Surrogate-model predictions.

ML-DFT (r2SCAN) gives non-crystalline HfScZrON (15.5 at.% Hf, 14.7 at.% Sc, 8.5 at.% Zr, 43.5 at.% O and 17.8 at.% N) (remark: a learned potential made the glass) a static dielectric constant of 24.
ML-DFT (r2SCAN) predicts that amorphous Ga46Na35In19 oxide (remark: a learned potential made the glass) has a static dielectric constant of 11.
ML-DFT (r2SCAN) predicts that non-crystalline silicon potassium magnesium oxide (K/(Si+K+Mg) = 0.37, Mg/(Si+K+Mg) = 0.11) (remark: a learned potential made the glass) has a static dielectric constant of 6.2.
ML-DFT (r2SCAN) gives amorphous Ta55Ti23Hf22 oxide (remark: a learned potential made the glass) a static dielectric constant of 20.
ML-DFT (r2SCAN) predicts that non-crystalline magnesium zirconium oxide (Mg0.93Zr0.07O1.07) (remark: a learned potential made the glass) has a static dielectric constant of 11.
ML-DFT (r2SCAN) gives non-crystalline CaAlSiON (18.3 at.% Ca, 14.7 at.% Al, 11.6 at.% Si, 38.7 at.% O and 16.6 at.% N) (remark: a learned potential made the glass) a static dielectric constant of 11.
ML-DFT (r2SCAN) predicts that non-crystalline TaGeON (27 at.% Ta, 3 at.% Ge, 63 at.% O and 7 at.% N) (remark: a learned potential made the glass) has a static dielectric constant of 19.
ML-DFT (r2SCAN) gives amorphous Ge6Sn83S11 (remark: a learned potential made the glass) a static dielectric constant of 28.
ML-DFT (r2SCAN) predicts that non-crystalline SiBZrON (29.2 at.% Si, 2.7 at.% B, 2.4 at.% Zr, 62.4 at.% O and 3.3 at.% N) (remark: a learned potential made the glass) has a static dielectric constant of 4.4.
ML-DFT (r2SCAN) predicts that non-crystalline zirconium aluminum hafnium oxide (Al/(Zr+Al+Hf) = 0.3, Hf/(Zr+Al+Hf) = 0.26) (remark: a learned potential made the glass) has a static dielectric constant of 18.
ML-DFT (r2SCAN) gives non-crystalline niobium lanthanum titanium oxide (La/(Nb+La+Ti) = 0.43, Ti/(Nb+La+Ti) = 0.06) (remark: a learned potential made the glass) a static dielectric constant of 23.
ML-DFT (r2SCAN) gives amorphous Si25Te59S16 (remark: a learned potential made the glass) a static dielectric constant of 12.